rhombohedral Fe2 Mn8 V9 in R3
functional: ML-DFT-r2SCAN
intraband plasma frequency: 3.17 eV

Ca2Pd3CuB4 in P-4m2
functional: ML-DFT-r2SCAN
intraband plasma frequency: 4.50 eV